Estimated by a model fitted to DFT

surrogate HSE06 gives P on O's site next to Ti on La's site in hexagonal La2O3 (remark: shallow levels aren't counted) a ε(+2/0) measured down from the conduction band edge of 2.69 eV.
ML-HSE06 gives carbon replacing a silicon atom paired with substitutional lanthanum on the silicon sublattice in sinoite (Si2N2O) (remark: shallow levels aren't counted) a -1/-3 level below the conduction band minimum of 0.74 eV.
surrogate HSE06 predicts that the Cl_S-F_S pair in zinc-blende ZnS (remark: shallow levels aren't counted) has a transition level below conduction band (+2/0) of 1.13 eV.
ML-HSE06 predicts that the 1NN complex of the O monovacancy with an extra Zn atom between lattice sites in wurtzite ZnO in P63mc (remark: shallow levels aren't counted) has a transition level below conduction band (+4/+2) of 2.11 eV.
ML-HSE06 predicts that In on Ge's site next to Pt on Ge's site in diamond-cubic Ge in Fd-3m (remark: shallow levels aren't counted) has a transition level below conduction band (0/-1) of 0.43 eV.
ML-estimated HSE06 gives the Se_O-O_i complex in monoclinic HfO2 (remark: shallow levels aren't counted) a CBM-referenced depth of ε(+6/+4) of 5.43 eV.
ML-predicted HSE06 predicts that a complex of Mn at an interstitial site and O at a site normally held by Se at nearest-neighbour separation in bulk 2H-WSe2 (remark: shallow levels aren't counted) has a depth of the +1/0 level below the CBM of 0.23 eV.
surrogate HSE06 predicts that substitutional As on the S site next to Mo on the W sublattice in bulk 2H-WS2 (remark: shallow levels aren't counted) has a E_C − ε(0/-1) of 1.16 eV.
estimated HSE06 gives indium in place of one hafnium atom next to a hafnium atom at an interstitial site in zircon-type HfSiO4 (remark: shallow levels aren't counted) a distance of the -2/-3 level below the conduction band of 0.59 eV.
estimated HSE06 gives the As-on-Ga substitution adjacent to Cl occupying one As site in zinc-blende GaAs (remark: shallow levels aren't counted) a ε(+1/0) measured down from the conduction band edge of 0.43 eV.
ML-predicted HSE06 predicts that one Hf atom in place of a host Ti atom as a nearest neighbour of an interstitial Cu atom in anatase (TiO2) (remark: shallow levels aren't counted) has a +3/+2 thermodynamic level below the CBM of 3.05 eV.
surrogate HSE06 predicts that the Cl_C-K_i pair in 4H-SiC in P63mc (remark: shallow levels aren't counted) has a ε(0/-1) measured down from the conduction band edge of 0.03 eV.
ML-HSE06 gives interstitial Cu next to interstitial Cu in zinc-blende ZnTe (remark: shallow levels aren't counted) a transition level below conduction band (+2/0) of 0.76 eV.
ML-estimated HSE06 gives substitutional Sc on the Ga site directly beside the Cl-on-N substitution in α-GaN (remark: shallow levels aren't counted) an energy of the +2/0 transition below the conduction band bottom of 0.19 eV.
ML-HSE06 predicts that the Mg_Al-Sr_Al complex in wurtzite AlN (remark: shallow levels aren't counted) has a +1/0 level below the conduction band minimum of 5.02 eV.
ML-estimated HSE06 predicts that Sn substituting for Si directly beside the Be_Zr substitutional defect in ZrSiO4 in I41/amd (remark: shallow levels aren't counted) has a depth of the +1/0 level below the CBM of 5.78 eV.
ML-predicted HSE06 gives the first-neighbour pair formed by one Ta atom in place of a host Al atom and Fe at a site normally held by Al in α-Al2O3 in R-3c (remark: shallow levels aren't counted) an energy of the -2/-3 transition below the conduction band bottom of 0.33 eV.
estimated HSE06 gives the nearest-neighbour pair of an extra Cr atom between lattice sites and substitutional Be on the Ga site in zinc-blende GaP (remark: shallow levels aren't counted) a CBM-referenced depth of ε(+1/0) of 1.61 eV.
ML-HSE06 gives the Ta-on-Sr substitution adjacent to a single Zn atom replacing Ti in antiferrodistortive SrTiO3 (remark: shallow levels aren't counted) a charge transition level (+3/+1) below the conduction band minimum of 2.74 eV.
surrogate HSE06 gives In replacing a Zn atom beside substitutional C on the Se sublattice in cubic ZnSe (remark: shallow levels aren't counted) a CBM-referenced depth of ε(0/-1) of 1.8 eV.
ML-HSE06 gives a single K atom replacing In and the Nb-on-In substitution side by side in zinc-blende InP (remark: shallow levels aren't counted) a transition level below conduction band (0/-1) of 0.03 eV.
ML-HSE06 gives Fe on Hf's site next to interstitial O in Hf0.5Zr0.5O2 in hafnia's polar orthorhombic form, with Hf and Zr in alternate (001) planes (remark: shallow levels aren't counted) a +3/+2 thermodynamic level below the CBM of 5.19 eV.
estimated HSE06 gives an interstitial F atom as a nearest neighbour of Hf at a site normally held by Mo in bulk 2H-MoS2 (remark: shallow levels aren't counted) a -2/-3 level below the conduction band minimum of 0.33 eV.
surrogate HSE06 gives interstitial Fe next to interstitial Mn in cubic Sc2O3 in Ia-3 (remark: shallow levels aren't counted) a +5/+4 thermodynamic level below the CBM of 4.29 eV.